Estimates, from a fitted model

For each compound: ML-estimated elastic stiffness constant C33 [GPa]; ML-estimated thermal conductivity κ [W/mK]; ML-estimated volume per atom V₀ [Å³ per atom]; ML-estimated Young's modulus [GPa]
CoNbTi is 258, 14.9, 14.95, 180
As₄Sn₃ is 84, 12.5, 24.5, 75
AsNb₂O₈Tl₃ is 84, 0.81, 16.69, 55
Fe₃V₀.₂Al₀.₈ is 253, 11.6, 12.34, 180